Neural-network predictions for materials that may not exist (not calculations).

When Pt7InGe2 (space group Fd-3m) is calculated with ML-DFT (r2SCAN), the bare Drude plasma energy is 3.84 eV. When ZrPdAu (space group P4/nmm) is calculated with ML-DFT (r2SCAN), the bare Drude plasma energy is 4.21 eV. We ran ML-DFT (r2SCAN) on Pb2PdZn16 (space group Fmmm) and found that its bare Drude plasma energy is 5.38 eV. When Y2LaAl2In2 (space group R-3m) is calculated with ML-DFT (r2SCAN), the bare Drude plasma energy is 2.78 eV. We ran ML-DFT (r2SCAN) on V4GaC2S (space group P-6m2) and found that its bare Drude plasma energy is 3.71 eV. When V2Zn2Fe5Ir2Rh4 (space group R-3) is calculated with ML-DFT (r2SCAN), the bare Drude plasma energy is 2.74 eV. We ran ML-DFT (r2SCAN) on Cu4Au5In (space group P4/mmm) and found that its bare Drude plasma energy is 7.83 eV. We ran ML-r²SCAN+rVV10 on Cu2SbF8 (space group P-1) and found that its bare Drude plasma energy is 1.11 eV. We ran ML-DFT (r2SCAN) on Ca2Pt5P2 (space group P4/mmm) and found that its bare Drude plasma energy is 3.02 eV. When Ca6MgMnAu16 (space group R3m) is calculated with ML-DFT (r2SCAN), the bare Drude plasma energy is 4.03 eV. When CaMg2Ge2 (space group P4/nmm) is calculated with ML-DFT (r2SCAN), the bare Drude plasma energy is 4.60 eV. We ran ML-DFT (r2SCAN) on Th3Nb8Ge2CN2 (space group P1) and found that its bare Drude plasma energy is 2.22 eV. We ran ML-DFT (r2SCAN) on YPdSb (space group P6_3/mmc) and found that its bare Drude plasma energy is 2.02 eV. When Ca4La2In3Sn5Au18 (space group P4/mmm) is calculated with ML-DFT (r2SCAN), the bare Drude plasma energy is 4.45 eV. When LaAu (space group Pm-3m) is calculated with ML-DFT (r2SCAN), the bare Drude plasma energy is 5.52 eV. We ran ML-r²SCAN+rVV10 on Ag3InSb2 (space group Cmcm) and found that its bare Drude plasma energy is 5.10 eV.